Surrogate-model predictions

- CuSe₂(001) on YOF(0001): surrogate r2SCAN+rVV10 (remark: this method failed a lab check: work of separation) work of separation (WoS) 0.3 J/m²
- ScPt(110) on WC(101̄1): surrogate r2SCAN+rVV10 work of separation (WoS) 3.4 J/m²
- PdGa(110) on Bi₂MgO₆(110): surrogate r2SCAN+rVV10 (remark: this method failed a lab check: work of separation) work of separation (WoS) 4.3 J/m²
- IrGe(101) on Ga₂Te₅(100): surrogate r2SCAN+rVV10 (remark: this method failed a lab check: work of separation) work of separation (WoS) 1.1 J/m²